compound  space group  theory  mean sound speed [km/s]
K2AgZn(SCN)5  Pmn21, no. 31  ML-r2SCAN  1.80
BaSrZnTe3  Pnma, no. 62  ML-r²SCAN+rVV10  2.03
Mn2InCr3S8  R-3m  ML-r²SCAN+U  3.40
NbZn3Sc2  Immm  ML-r2SCAN  3.26
CaAg7Zn5  Imm2, no. 44  ML-r2SCAN  1.95
LaSi3As5  Cmcm  ML-r2SCAN  3.08
Bi2Ge2O7  P1, no. 1  ML-r2SCAN  2.48
Ca6Y3Sb4Rh3Au8  P63/mmc, no. 194  ML-r2SCAN  2.17
MgMnGa5  P4/mmm  ML-r2SCAN  2.36
Rb5Pb24  I-43m, no. 217  ML-r2SCAN  1.170
Y6Ni16Ge7  Fm-3m, no. 225  ML-r2SCAN  3.27
Ga2TeS  Pnnm, no. 58  ML-r²SCAN+rVV10  2.22
Mg4Sn5  C2/m  ML-r²SCAN+rVV10  1.70
CrCoTe4  C2/m  ML-r²SCAN+rVV10  1.64
Mg5Pt4Ir  P4/mmm, no. 123  ML-r2SCAN  2.50
HoMnC2  Amm2, no. 38  ML-r2SCAN  3.93
Sm21Ho3Al8S8  Pm, no. 6  ML-r2SCAN  2.67
Er2HfCo4RuAu2  I-4m2, no. 119  ML-r2SCAN  2.36
ZrTi2NiIr2As3  Amm2, no. 38  ML-r2SCAN  3.07
Mg14Al7SiSn12  P4/mmm, no. 123  ML-r2SCAN  2.16
Y4CTe2S  P2/m, no. 10  ML-r²SCAN+rVV10  3.45
Ac2Al6TcNi10O  P-3, no. 147  ML-r2SCAN  2.91
CeOF3  Cm, no. 8  ML-r²SCAN+U+rVV10  2.74
Cr3Co3C  Fd-3m, no. 227  ML-r2SCAN  4.01
La2Pt2Ge  Cmcm  ML-r2SCAN  1.77
ZnGaON  P63/m, no. 176  ML-r2SCAN  3.64
Mg30ZnMnO32  P4/mmm  ML-r2SCAN  6.48
LiFe8  I4/mmm, no. 139  ML-r2SCAN  2.98
Zr4Co4Si9Mo10  Cmmm, no. 65  ML-r2SCAN  4.38
Ag4TlF7  P-1, no. 2  ML-r²SCAN+U  1.41
Mg2Mn5CuSiCl2  C2/m, no. 12  ML-r2SCAN  2.90
Mg4PtAu3  P4/mmm, no. 123  ML-r2SCAN  1.99